Machine-learning estimates, not calculations

According to estimated HSE06 hybrid DFT, Ti on Hf's site next to interstitial Cu in HfO2 (Pca21) has a binding energy for Ti(Hf)[0] + Cu(i)[+3] ⇌ (Ti(Hf)–Cu(i))[+3] (positive = bound) of 0.63 eV. According to ML-predicted HSE06 hybrid DFT, a pair made of a substitutional Zr impurity at the Ga site and a substitutional Y impurity at the Ga site in β-Ga2O3 (C2/m, #12) has a binding energy for Y(Ga)[0] + Zr(Ga)[+1] ⇌ (Y(Ga)–Zr(Ga))[+1] (positive = bound) of 0.07 eV.